Estimated by a model fitted to DFT

1. rhombohedral KErS₂(0001) with a rhombohedral RbHoSe₂(0001) overlayer: ML-predicted r2SCAN+rVV10 work of separation 1.27 J/m²
2. P-4m2 Si3Ge(210) [diamond structure (310)] on I4mm Pb2ZrTiO6(100) [perovskite (110)]: ML-predicted r2SCAN+rVV10 work of separation 2.15 J/m²
3. tetragonal thorium tetrachloride (101) with a tetragonal copper gallium sulfide (101) overlayer: ML-predicted r2SCAN+rVV10 work of separation 0.28 J/m²
4. tetragonal zirconia(101) with a cubic strontium oxide (100) overlayer: ML-predicted r2SCAN+rVV10 work of separation 0.72 J/m²